Machine-learning estimates, not calculations

ML-predicted HSE06 gives Si occupying one W site as a nearest neighbour of N on the Se sublattice in bulk 2H-WSe2 a binding energy (positive if they attract) (N_Se(0) + Si_W(0) → N_Se–Si_W(0)) of 0.02 eV. ML-estimated HSE06 predicts that Zr_int with charge +4 in GaN [P63mc] (wurtzite) has a migration enthalpy of 1.71 eV. surrogate HSE06 gives migration of interstitial Cr in HfO2 [Pca21] (polar orthorhombic, charge +6) a migration barrier of 2.45 eV. estimated HSE06 gives Sb_i^+1 in HfSiO4 (zircon-type) a rate-limiting migration barrier of 0.62 eV.